Approximate values from a learned model for real and hypothetical materials.

Task: estimate the ML-r²SCAN+rVV10 with HSE06 band edges result for PbBrF (001) grown on Te (10-10).
Answer: valence offset (film less substrate) -2.9 eV

Task: estimate the ML-r²SCAN with HSE06 band edges result for interstitial Er in Sr2Er2O5 (Ima2) (in the growth that favours it most) (remark: further charges may be stable).
Answer: formation energy with Fermi level in mid gap 0.2 eV

Task: estimate the ML-r2SCAN result for Ni3Li2SiO6 (C2/m).
Answer: mean lattice thermal conductivity with one isotope of each element at 300 K by the Boltzmann equation in r2SCAN 11 W/(m K)

Task: estimate the ML-r2SCAN result for the AlPd6B2(012) surface (Immm).
Answer: surface energy 1.5 J/m2

Q: What does ML-PBEsol give for TiAsTe4 (Cmc21)?
A: The predicted band gap is 0.0 eV.

Q: What does ML-r²SCAN+rVV10 with HSE06 band edges give for Cr2AlC (0001)/AlInAs2 (112) [zincblende (110)] (remark: this method failed a lab check)?
A: The electron barrier is 0.3 eV.

Q: What does ML-r²SCAN+rVV10 give for BL MnAs2Te4 (remark: this method failed a lab check)?
A: The work of separation is 0.33 J/m².

Task: estimate the ML model of a dielectric-dependent hybrid + SOC result for YAl0.25In0.75O3/K0.5Ag0.5TaO3 on Sr0.5Pb0.5TiO3(001) (remark: this method failed a lab check).
Answer: hole barrier from the first layer into the second -0.2 eV

Q: What does ML-r2SCAN give for the Cd53O(100) surface (F-43m)?
A: The surface energy is 0.5 J/m2.

Task: estimate the ML-r2SCAN result for Ru3FeTi4Y6 (Pm).
Answer: formation energy -0.2 eV/atom

Q: What does ML-r²SCANh give for BaLa4Ti4O15 (P-3) (remark: without LO-TO splitting)?
A: The highest zone-center phonon frequency is 796 cm-1.

Task: estimate the ML-r²SCAN+rVV10 with HSE06 band edges result for Fe (110)/BaAgP (11-20) (remark: this method failed a lab check).
Answer: electron barrier 0.2 eV

Q: What does ML-RPBE give for the ordered NiGa0.25Al0.75(110) surface (Im-3m)?
A: The adsorption energy of CH3 by RPBE is 1.1 eV.

Task: estimate the ML-HSE06 result for Li3SbSe4 (I-43m).
Answer: electronic permittivity 6.1

Task: estimate the ML-HSE06 result for PbSn3S4 (R3).
Answer: predicted band gap 1.7 eV

Task: estimate the ML-r²SCAN+rVV10 with HSE06 band edges result for a Mg interstitial (Mg_i) in Mg7GeSe2S6 (Fm-3m) (Δμ at the growth limit of lowest defect ΔH_f) (remark: further charges may be stable).
Answer: formation energy with Fermi level in mid gap 3.4 eV

Q: What does ML-r²SCAN+rVV10 give for a-SiAlBOxNy (Si:Al:B = 60:25:15, O:N = 52:48) (remark: a learned potential made the glass)?
A: The Young's modulus is 153 GPa.

Q: What does ML-r²SCAN+rVV10 give for the Cu3TlS2(0001) surface (P-3m1) (from the bulk band edges)?
A: The ionization energy is 4.3 eV.

Task: estimate the ML-HSE06 result for a substitutional Ge impurity at the O site (GeO) in Ca2Se3O8 (P-1) (remark: further charges may be stable).
Answer: transition level above valence band (0/-1) 3.2 eV

Q: What does ML-RPBE give for the Ir2Ru3Ca2B4(010) surface (Fmmm)?
A: The adsorption energy of OH by RPBE is -1.6 eV.

Task: estimate the ML-r2SCAN result for MgNdSeGe2 (I-4m2).
Answer: plasma frequency 4.3 eV

Task: estimate the ML-r²SCAN+rVV10 result for amorphous Mn73Sn12Zn9Si6 oxide (remark: a learned potential made the glass).
Answer: density 4.4 g/cm³

Task: estimate the ML model of a dielectric-dependent hybrid + SOC result for a NaTaO3/LaAlO3 heterostructure, pseudomorphic on La0.5Bi0.5AlO3(001) (remark: this method failed a lab check).
Answer: electron barrier from the first layer into the second 1.4 eV

Q: What does ML-r²SCAN, quasi-harmonic to first order give for Ag5NbSn4 (P4/mmm)?
A: The mean linear thermal expansion at 300 K by r2SCAN is 19 10⁻⁶/K.